Approximate values from a learned model for real and hypothetical materials (not simulated directly):

We ran ML-DFT-HSE06 on a vacancy on the oxygen sublattice (V_O) in rhombohedral HTaO₃ (#160) (remark: further charges may be stable) and found that its transition level above valence band (+1/0) is 4.06 eV.
When a nitrogen atom occupying an oxygen lattice site (N_O) in orthorhombic Zn₃CdMo₄O₁₆ (#25) is calculated with ML-r²SCAN with HSE06 band edges (remark: further charges may be stable), the transition level above valence band (+1/0) is 0.97 eV.